Surrogate-model predictions

hexagonal BN, Al_B substitutional defect and the P-on-N substitution on neighbouring sites by surrogate HSE06 -> binding energy of the neutral pair 0.02 eV
Si-I, Zn on a lattice site neighboring interstitial vanadium by ML-estimated DFT-HSE06 -> complex binding energy (positive means attraction) for Zn_Si^- + vanadium_i^2+ -> (Zn_Si-vanadium_i)^+ 1.96 eV
diamond (C), As_C substitutional defect paired with one Ni atom in an interstitial position at nearest-neighbour distance by ML-HSE06 -> charge-neutral pair binding energy 2.64 eV
alpha-quartz GeO2 [P3121], Cl on O's site next to F on O's site by surrogate HSE06 -> pair binding energy at total charge +2 -0.3 eV
wurtzite ZnO, Mg occupying one Zn site directly beside a single In atom replacing Zn by ML-predicted HSE06 -> E_B (neutral) -0.01 eV
bixbyite In2O3, first-neighbour pair formed by substitutional Ag on the In site and one Cu atom in place of a host In atom by ML-HSE06 -> binding energy with pair and constituents neutral 0.8 eV
HfO2 [Pca21], lithium in place of one hafnium atom beside a carbon atom occupying an oxygen site by ML-HSE06 -> binding energy (positive if they attract) (between neutral defects) 7.87 eV
α-quartz SiO2, one N atom in place of a host O atom directly beside Al at a site normally held by Si by estimated HSE06 -> binding energy for all-neutral constituents 1.55 eV
α-Al2O3, I on O's site next to interstitial Mn by ML-estimated HSE06 -> stabilization energy of the pair in I_O(+1) + Mn_i(+2) → I_O–Mn_i(+3) -0.54 eV
alpha-GaN, Ge on the Ga site neighboring a vanadium interstitial by ML-HSE06 -> association energy (energy released on pairing) for (Ge_Ga–vanadiumᵢ)[+2] from Ge_Ga[+1] + vanadiumᵢ[+1] -0.37 eV
4H-SiC [P63mc], B_Si-F_C complex by estimated HSE06 -> pair binding energy at total charge +2 3.14 eV
Ge-I, beryllium substituting for germanium paired with tellurium replacing a germanium atom by ML-predicted HSE06 -> defect-pair binding energy for Be_Ge(-2) + Te_Ge(+2) → Be_Ge–Te_Ge(0) 1.35 eV
InGaZnO4 [P2/m], La atom occupying an In site next to a S atom occupying an O site, an ordered alloy by ML-HSE06 -> defect-pair binding energy for La_In(0) + S_O(0) → La_In–S_O(0) -0.06 eV
fluorite CeO2, nearest-neighbor pair of silicon substituting for oxygen and boron substituting for cerium by ML-estimated HSE06 -> reaction energy gain for B_Ce(-1) + Si_O(-2) → B_Ce–Si_O(-3) 1.87 eV
rhombohedral LaAlO3 [R-3c], nearest-neighbor pair of Ca on the La site and C substituting for O by ML-predicted HSE06 -> complex binding energy for total charge +5 1.43 eV
zinc-blende SiGe, Au_Si-Sn_Ge pair, an ordered alloy by ML-estimated HSE06 -> stabilization energy of the pair in Au_Si(0) + Sn_Ge(0) → Au_Si–Sn_Ge(0) 0.2 eV
rock-salt MgO, nearest-neighbour pair of the Na-on-Mg substitution and Sr at a site normally held by Mg by estimated HSE06 -> binding energy (positive if they attract) (between neutral defects) 0.4 eV
β-Ga2O3, complex of the C_i defect and a single Cr interstitial at nearest-neighbour separation by ML-HSE06 -> binding energy (positive if they attract) (C_i(0) + Cr_i(+1) → C_i–Cr_i(+1)) 0.87 eV
HfSiO4 [I41/amd], Ga on Si's site next to interstitial Fe by ML-predicted HSE06 -> energy lowering upon pairing, Ga_Si(0) + Fe_i(+3) → Ga_Si–Fe_i(+3) 1.72 eV
wurtzite BeO [P63mc], Ge at a Be site paired with Si substituting for O by ML-predicted HSE06 -> binding energy of the +8 complex -4.56 eV
zinc-blende InP, Sn on In's site next to interstitial Be by estimated HSE06 -> complex binding energy with E_F at mid-gap -0.76 eV
α-SnO, nearest-neighbour configuration of an extra C atom between lattice sites and a vacancy left by a missing O atom by surrogate HSE06 -> binding energy of the neutral pair 1.43 eV
hexagonal La2O3, vacancy left by a missing O atom and substitutional Fe on the La site on neighbouring sites by ML-HSE06 -> binding energy (positive if they attract) (Fe_La(+2) + v_O(+2) → Fe_La–v_O(+4)) 0.01 eV
2H-MoS2, C_S-Ga_Mo complex by ML-HSE06 -> association energy for C_S(0) + Ga_Mo(-2) → C_S–Ga_Mo(-2) 0.48 eV
monoclinic ZrO2, P_O substitutional defect with a vacancy on the O sublattice as its nearest neighbour by ML-estimated HSE06 -> binding energy for all-neutral constituents 2.56 eV
Hf0.5Zr0.5O2 in hafnia's polar orthorhombic form, with Hf and Zr in alternate (001) planes, Al-on-Zr substitution as a nearest neighbour of a vacant Hf site by ML-estimated HSE06 -> binding energy (positive if they attract) (Fermi level at mid-gap) -0.07 eV
sinoite (Si2N2O), Te substituting for N and a single C interstitial on neighbouring sites by ML-HSE06 -> neutral complex dissociation energy 2.97 eV
β-Si3N4, S on the N sublattice and the V_Si defect side by side by ML-HSE06 -> charge-conserving binding energy for S_N(+1) + v_Si(-3) → S_N–v_Si(-2) 4.42 eV
cuprite Cu2O, Ge_Cu substitution paired with a copper vacancy by ML-HSE06 -> binding energy (Fermi level at the conduction band's bottom) 0.09 eV
wurtzite AlN, Fe substituting for Al next to an empty N lattice site by ML-HSE06 -> fixed-charge binding energy for Fe_Al(0) + v_N(+2) → Fe_Al–v_N(+2) 0.76 eV
zinc-blende GaSb [F-43m], As at a site normally held by Ga as a nearest neighbour of a single Ga vacancy by surrogate HSE06 -> binding energy associated with As_Ga(+1) + v_Ga(-2) → As_Ga–v_Ga(-1) 1.11 eV
zinc-blende GaAs, Sc_Ga-F_i complex by ML-estimated HSE06 -> pair binding energy at total charge +1 0.35 eV